README: all listed values are machine-learned estimates of what the stated method would give and should not be cited as calculations or measurements. Some random noise has been added.

Note that the ML-estimated HSE06 binding energy (cost of moving the two defects far apart, all species neutral) for La occupying one Sn site with one In atom in place of a host Sn atom as its nearest neighbour in litharge-type SnO is about 0.5 eV.
Result for Fe(110) deposited over 0.36 ML of O on rutile-type ZnF2(110) (remark: not checked against measurements), ML-estimated r2SCAN level, relaxed work of separation (impurity left on the energetically preferred surface): 0.66 J/m2.
Evaluating the pair binding energy (neutral charge states, negative if unbound) for a complex of a single Si atom replacing O and a single Zn atom replacing Ge at nearest-neighbour separation in quartz-type GeO2 with ML-estimated HSE06 gives 6.7 eV.
The predicted relaxed work of adhesion for Co(0001) on YOF(0001) (rhombohedral oxyfluoride structure) with a sheet density of 2.7e14 Cl atoms per cm² between them (remark: this method failed a lab check: a work of adhesion's change between two substrates), using ML-estimated r2SCAN+rVV10, is about 0.36 J/m2.
Within the ML-estimated HSE06 approximation, the binding energy for zinc-blende GaP containing N substituting for P and one Li atom in an interstitial position as nearest neighbours (remark: all defects neutral) takes the value about 0.5 eV.
Estimated binding energy of the added interstitial for the B_i defect bound to a vacancy decorated with two Ga on adjacent substitutional sites in Si (Fd-3m) (remark: all defects neutral) (ML-estimated HSE06): about 5.74 eV.
The value we adopt for the ML-estimated HSE06 defect-pair binding energy (all species neutral, positive for attraction) of substitutional La on the Ti site adjacent to an interstitial Mo atom in anatase TiO2 is 3.4 eV.
Within the ML-estimated r2SCAN approximation, the segregation energy for the Ag interstitial at the Si(001) face beneath a layer of HfB2 (remark: an idealized interface) takes the value -1.32 eV.
Our ML-estimated HSE06 estimate of the neutral complex binding energy for the nearest-neighbour pair of F substituting for Sb and a single vanadium interstitial in GaSb is 2.2 eV.
[ML-estimated HSE06] The neutral-state binding energy for Mn on the Si sublattice and the Na interstitial side by side in silicon is about 1.85 eV.
With the ML-estimated r2SCAN+rVV10 functional, the relaxed adhesion energy (work per area to split the interface, minimized over which surface keeps the impurity) for the interface between Hf(0001) and Fe2P-type Pd2Si(11-21) containing F at 4.7 atoms per nm² (remark: this method has passed no lab check, and failed one on pairs that react) works out to 2.1 J/m².
